# Predictions of a model fitted to DFT for materials that may not exist (not first-principles results)

When DyTiSbO6 (P312, trigonal) is calculated with ML-r2SCAN+rVV10 (remark: without LO-TO splitting), the highest zone-center phonon is 714 cm-1.
We ran ML-r2SCAN with HSE06's shift on amorphous Cu49Nb29Y16Al6 oxide (remark: a learned potential made the glass; this method failed a lab check) and found that its estimated Tauc gap is 3.90 eV.
When YBeP (P6_3/mmc, hexagonal) is calculated with ML-DFT-r2SCAN, the formation energy is -1.14 eV/atom.
When the Pb0.5Ba0.5HfO3/Sr0.5Pb0.5Zr0.75Sn0.25O3 heterojunction, (001) orientation, at the in-plane lattice constant of Sr0.5Pb0.5HfO3 is calculated with an ML model of a dielectric-dependent hybrid with spin–orbit coupling (remark: this method failed a lab check), the electron barrier from the first layer into the second is 0.30 eV.
We ran ML-DFT-r2SCAN on the (111) face of BaRe2Os4B2 (I4/mmm, tetragonal) and found that its adsorption energy of NH3 by r2SCAN is -1.31 eV.
We ran ML-DFT-r2SCAN on the (010) face of CaMgB14 (Imma, orthorhombic) and found that its ionization potential is 3.79 eV.
We ran ML-DFT-HSE06 on Cs2Sr14Ac2TiPb2S22 (P4/nmm) and found that its estimated band gap is 1.72 eV.
We ran ML-r2SCAN+U+rVV10 on Cu7RuV8O32 (P1) and found that its estimated band gap is 0.33 eV.